At the ML-r2SCANh level, Fr2CsKCl4O16 (P2_1/m) (remark: without LO-TO splitting) shows a highest zone-center phonon of 1215 cm-1.
According to ML-HSE06, MnCr2GeS6 (R3) (remark: without LO-TO splitting) has a highest zone-center phonon of 354 cm-1.
At the ML-r2SCAN+rVV10 level, K2Na2BeP2 (R-3m) (remark: without LO-TO splitting) shows a highest zone-center phonon of 831 cm-1.
At the ML-r2SCAN+rVV10 level, Rb4HfTe4 (C2/m) (remark: without LO-TO splitting) shows a highest zone-center phonon of 201 cm-1.
At the ML-r2SCAN level, Ca2PbZrO6 (P2_1/c) (remark: without LO-TO splitting) shows a highest zone-center phonon of 695 cm-1.
According to ML-r2SCAN, NaH24C29N2Cl3O6 (P312) (remark: without LO-TO splitting) has a highest zone-center phonon of 3313 cm-1.
According to ML-r2SCAN+rVV10, Cs6CaSe4 (Cmc2_1) (remark: without LO-TO splitting) has a highest zone-center phonon of 202 cm-1.
At the ML-r2SCAN+rVV10 level, La2Hf2O5Se2 (I4/mmm) (remark: without LO-TO splitting) shows a highest zone-center phonon of 853 cm-1.